Machine-learning estimates, not calculations

α-aluminum oxide, complex formed by a Li atom occupying an Al lattice site and a Cl atom occupying an O lattice site by ML-predicted hybrid DFT (HSE06) (remark: shallow levels aren't counted) → (+1/+2) CTL above the VBM 0.52 eV
4H-silicon carbide (P6₃mc), complex formed by the C vacancy and a F atom occupying a Si lattice site by surrogate hybrid DFT (HSE06) → binding energy Eb (EF at the CBM, positive if bound) 3.25 eV
o-hafnia (Pca2₁), complex formed by a vanadium interstitial and a P atom occupying an O lattice site by ML-predicted hybrid DFT (HSE06) (remark: shallow levels aren't counted) → (-4/-3) CTL above the VBM 5.93 eV
monoclinic zirconium dioxide (P2₁/c), complex formed by a Cu atom occupying a Zr lattice site and a Cl atom occupying an O lattice site by estimated hybrid DFT (HSE06) → binding energy Eb (neutral defects, positive if bound) 5.71 eV